Estimates, from a fitted model

# ML-estimated band gap energy [eV]; ML-estimated thermal conductivity [W/(m K)]
Rb2SnBr3F3 is 3.29 0.81
Ca3MnO4 is 3.96 6.4
B22H12S2 is 3.94 8.8
AgAs6BiS16Se is 1.63 1.08
BrCoS is 1.73 4.77
Li0.68Cu1.32ZnSnS4 is 1.73 2.32
Si4As3 [R-3m] is 1.17 11.2
CuIn0.9Ga0.1S2 [I-42d] is 1.55 4.39
Ge0.28Sn0.72Bi2Te4 is 0.19 0.65
PbS1.9Se0.1 is 1.14 0.96
RbSrS4As is 2.85 1.08
CdBr0.97Cl0.03 is 2.66 0.88
KN is 1.50 2.68
K8CoC6I4N4 is 2.94 1.12
Tl2Cr1.7Mo0.3O7 is 2.22 1.90
Ag6PSe5Br is 1.51 0.225